Compound & Symmetry & Case & Theory & Remark & Formation energy (EF = Eg/2) [eV] \\
\hline
SnMgAg2Se4 & I-42m, tetragonal & vacant Se site, growth conditions giving the lowest defect formation energy & ML-r2SCAN+rVV10 with HSE06 band edges & further charges may be stable & 1.7 \\